ML-HSE06 gives Cd11GeH29C15N3 in P-1 a predicted bandgap of 2.51 eV.

ML-r2SCAN+rVV10 with HSE06 band edges predicts that InSe(0001) (P-6m2) with a cubic CaTe(100) overlayer has a valence band offset of CaTe with respect to InSe of 0.95 eV.

ML-r2SCAN+rVV10 gives amorphous Al46Hf44Te10 oxide (remark: a learned potential made the glass) a density (d) of 6.62 g/cc.

ML-r2SCAN+rVV10 with HSE06 band edges predicts that hexagonal AlN(11-20) with a cubic Cu3VS4(110) overlayer has a valence band offset of Cu3VS4 with respect to AlN of 1.24 eV.

ML-r2SCAN+rVV10 and HSE06 predicts that TlCeSiS4 in P21 has an electronic contribution to the dielectric constant of 5.02.

ML-HSE06 predicts that PdZnBi2O6 in R3, #146 has a predicted bandgap of 2.06 eV.

ML-r2SCAN predicts that Rh and Ti on each other's sites in TiRhB in Pnma (charge: 0) has an energy required to interchange two atoms on nearby lattice sites of 2.21 eV.

ML-HSE06 predicts that TiZn12Se13 in I-4, #82 has a predicted bandgap of 1.46 eV.

ML-r2SCAN with HSE06 band edges gives the point defect Cl_{O} in DyRbO2 in R-3m, #166 (at the allowed chemical potentials that minimize its formation energy) (remark: further charges may be stable) an E_form (EF at midgap) of 1.87 eV.

ML-r2SCAN gives Zn4Co3Ni27Rh13 in I4/mmm a predicted bandgap of 0.00 eV.

ML-r2SCAN with HSE06 band edges gives interstitial O in BaPb2O2 in I41/amd (in the growth that favours it most) (remark: further charges may be stable) an E_form (EF at midgap) of 0.59 eV.

ML-HSE06+SOC gives the junction between Al0.8125Ga0.1875P and AlAs0.625P0.375, (001) orientation, at the in-plane lattice constant of GaAs (remark: this method failed a lab check) a valence band offset of Al0.8125Ga0.1875P with respect to AlAs0.625P0.375 of -0.10 eV.

ML-r2SCAN and r2SCAN+rVV10 predicts that ordered WSe0.5S1.5 in P-6m2, #187 has a static relative permittivity of 10.8.

an ML model of the study of adsorption in HSE06+D4 (starting from r2SCAN's structures) predicts that the AuZr4C2As(0001) surface in P-6m2, #187 has a HSE06+D4 adsorption energy of hydrogen of -1.47 eV.

ML-HSE06 gives Mn3SrTl4F12 in C2, #5 a predicted bandgap of 3.66 eV.

ML-r2SCAN predicts that Li6O2(O2) in P3112 (remark: without LO-TO splitting) has an ω_max(Γ) of 761 cm⁻¹.